Estimates from a network trained on simulations for real and hypothetical materials:

ML-r2SCAN+rVV10 run on BiNaSe₂ (Cccm) finished: shear modulus μ = 23.6 GPa